Neural-network predictions for known or invented materials (not calculations)

LuGa7Si16O48 (Imm2, orthorhombic)
functional: ML-r²SCAN+rVV10
estimated energy band gap: 3.87 eV

Pnma Ni2Si(100) on P63mc BeO(11-20)
functional: ML-r²SCAN+rVV10
remark: this method failed a lab check
separation work: 1.05 J/m2